Compound & Symmetry & Case & Functional & Remark & Result \\
\hline
potassium perrhenate & #36 & - & ML-PBE0 & - & ε$_{inf}$ 2.59 \\
MgBe3Te4 & P3m1 & - & ML-r2SCAN+rVV10 & - & Tr(κ$_L$)/3 of the isotopically pure material at 300 K (BTE, r2SCAN functional) 22.5 W/m-K \\
CaCdSe$_2$ & #122 & point defect Cd$_{\mathrm{Se}}$ & ML-r2SCAN+rVV10 with HSE06 band edges & further charges may be stable & transition level ε(+1/0) measured from the VBM 1.83 eV \\
MgTiSe$_3$ & #148 & magnesium hopping between interstitial positions, ion charge: 2, path: the easiest & ML-r2SCAN on a learned potential's paths & - & migration energy 1.04 eV \\